Estimates for ideal, clean interfaces

compound & method & remark & work of separation [J/m²] \\
\hline
PrMg(110) [Pm$\bar{3}$m] on top of Pt$_2$Si(101) [I4/mmm] & estimated r²SCAN+rVV10 & - & 3.1 \\
ScGe(010) [Cmcm] on top of WTe$_2$(001) [Pmn2$_1$] & estimated r²SCAN+rVV10 & - & 0.9 \\
LaS(100) [Fm$\bar{3}$m] on top of NbRuSb(100) [F$\bar{4}$3m] & estimated r²SCAN+rVV10 & this method failed a lab check: work of separation & 1.9 \\
Nb$_3$Sn(100) [Pm$\bar{3}$n] on top of Mg(0001) [P6$_3$/mmc] & estimated r²SCAN+rVV10 & - & 2.1 \\
LaCd(110) [Pm$\bar{3}$m] on top of YPd$_3$(110) [Pm$\bar{3}$m] & estimated r²SCAN+rVV10 & - & 3.5 \\
KHoS$_2$(0001) [R$\bar{3}$m] on top of CaMg$_2$Sb$_2$(0001) [P$\bar{3}$m1] & estimated r²SCAN+rVV10 & - & 0.6 \\
Sn(100) [I4$_1$/amd] on top of PbF$_2$(110) [Fm$\bar{3}$m] & estimated r²SCAN+rVV10 & this method failed a lab check: work of separation & 0.3 \\
TaTe$_2$(20$\bar{1}$) [C2/m] on top of CuBSe$_2$(110) [I$\bar{4}$2d] & estimated r²SCAN+rVV10 & this method failed a lab check: work of separation & 0.3 \\
Im-3m Li(100) on R-3c Fe2O3(10-11) & estimated r²SCAN+rVV10 & this method failed a lab check: work of separation & 3.3 \\
LaCuO$_3$(11$\bar{2}$0) [R$\bar{3}$c] on top of Cu$_3$NbSe$_4$(110) [P$\bar{4}$3m] & estimated r²SCAN+rVV10 & this method failed a lab check: work of separation & 1 \\
SiC(110) [F$\bar{4}$3m] on top of PbCl$_2$(001) [Pnma] & estimated r²SCAN+rVV10 & - & 0.9 \\
I41/amd Sn(110) on Cmcm Fe3Al2Si4(001) & estimated r²SCAN+rVV10 & - & 2.2 \\
P4/mmm MnPd(101) on Pa-3 FeS2(100) & estimated r²SCAN+rVV10 & this method failed a lab check: work of separation & 1.9 \\
ZrRu(100) [Pm$\bar{3}$m] on top of FePd(101) [P4/mmm] & estimated r²SCAN+rVV10 & - & 3.9 \\
CoSn(0001) [P6/mmm] on top of NbBO$_4$(110) [I4$_1$/amd] & estimated r²SCAN+rVV10 & this method failed a lab check: work of separation & 1.8 \\
Cs(110) [Im$\bar{3}$m] on top of Pt$_3$Ge(112) [I4/mcm] & estimated r²SCAN+rVV10 & - & 1.4 \\
Co(110) [Fm$\bar{3}$m] on top of CrN(100) [Fm$\bar{3}$m] & estimated r²SCAN+rVV10 & this method failed a lab check: work of separation & 2.3 \\
Cu$_2$SnTe$_3$(010) [Imm2] on top of MgS(100) [Fm$\bar{3}$m] & estimated r²SCAN+rVV10 & this method failed a lab check: work of separation & 0.3 \\
CuInSe$_2$(110) [I$\bar{4}$2d] on top of LaLuO$_3$(001) [Pnma] & estimated r²SCAN+rVV10 & - & 1.2 \\
Ba$_2$BiSbO$_6$(01$\bar{1}$2) [R$\bar{3}$] on top of PdSe$_2$(001) [Pbca] & estimated r²SCAN+rVV10 & - & 0.6 \\
Fm-3m ScSb(100) on Fddd TiSi2(010) & estimated r²SCAN+rVV10 & - & 1.5 \\
HfTe$_2$(0001) [P$\bar{3}$m1] on top of Ba$_2$HfS$_4$(110) [I4/mmm] & estimated r²SCAN+rVV10 & this method failed a lab check: work of separation & 0.2 \\
ScGe(001) [Cmcm] on top of Nb$_6$C$_5$(110) [C2/m] & estimated r²SCAN+rVV10 & - & 2.9 \\
Ru(10$\bar{1}$1) [P6$_3$/mmc] on top of Co$_2$Al$_9$(011) [P2$_1$/c] & estimated r²SCAN+rVV10 & - & 4.6 \\